Task: estimate the ML-r2SCAN meta-GGA result for CuGa5Si (space group #123).
Answer: shear modulus 15.5 GPa